Properties predicted by machine learning.

According to ML-r²SCAN+rVV10 with HSE06 band edges, Fm-3m SrF2(111) on R-3c IrF3(01-12) has a valence band step from IrF<sub>3</sub> to SrF<sub>2</sub> of -3.2 eV. At the ML-DFT (r2SCAN) level, the (10-12) surface plane of MnTmGe (No. 194) shows an E<sub>vac</sub> − E<sub>F</sub> of 3.7 eV. At the ML-r²SCAN+rVV10 level, a-(Nb<sub>2</sub>O<sub>5</sub>)<sub>0.37</sub>(CaO)<sub>0.551</sub>(Al<sub>2</sub>O<sub>3</sub>)<sub>0.08</sub> (remark: a learned potential made the glass) shows an energy of formation from the elements of -3.1 eV/atom. According to ML-r²SCAN with HSE06 band edges, Mo3Ge on 6H-SiC(0001) (remark: this method failed a lab check) has a Φ<sub>Bn</sub> of 0.9 eV. At the ML-HSE06+SOC level, the Cd<sub>0.4375</sub>Mg<sub>0.5625</sub>S<sub>0.9375</sub>Se<sub>0.0625</sub>–Al<sub>0.6875</sub>Ga<sub>0.3125</sub>As<sub>0.6875</sub>Sb<sub>0.3125</sub> heterointerface, (001) orientation, at the in-plane lattice constant of GaAs (remark: this method failed a lab check) shows a valence band step from Al<sub>0.6875</sub>Ga<sub>0.3125</sub>As<sub>0.6875</sub>Sb<sub>0.3125</sub> to Cd<sub>0.4375</sub>Mg<sub>0.5625</sub>S<sub>0.9375</sub>Se<sub>0.0625</sub> of -2.1 eV. According to ML-HSE06+SOC, the Zn<sub>0.25</sub>Mg<sub>0.75</sub>Se–CdS<sub>0.875</sub>Se<sub>0.125</sub> heterointerface, (001) orientation, at the in-plane lattice constant of InP (remark: this method failed a lab check) has a conduction band step from Zn<sub>0.25</sub>Mg<sub>0.75</sub>Se to CdS<sub>0.875</sub>Se<sub>0.125</sub> of -1.0 eV. At the ML-r²SCAN+rVV10 with HSE06 band edges level, hexagonal KSnAs(10-10) on top of tetragonal Ba<sub>2</sub>HfS<sub>4</sub>(001) shows a valence band step from Ba<sub>2</sub>HfS<sub>4</sub> to KSnAs of 2.1 eV. According to ML-hybrid DFT (HSE06), Li<sub>Zn</sub> in TiZnCu<sub>2</sub>Se<sub>4</sub> (No. 121) (remark: further charges may be stable) has a charge-state transition level (0/-1) referenced to the VBM of 0.1 eV. At the ML-DFT (r2SCAN) level, BaLa3Ga9Pt2 (I4/mmm) shows a bulk modulus B<sub>0</sub> of 74 GPa. According to ML-DFT (r2SCAN), BaSO<sub>4</sub> (No. 121) has an ε<sub>∞</sub> (r2SCAN) of 2.5. At the ML-DFT (r2SCAN) level, TaPd2 on Ga2AsSb(110) shows an interface energy per unit area of 0.4 J/m². At the ML-r²SCAN+rVV10 with HSE06 band edges level, the Co(0001)/SiO<sub>2</sub>(101) (α-cristobalite structure) interface shows a Φ<sub>Bn</sub> of 3.9 eV.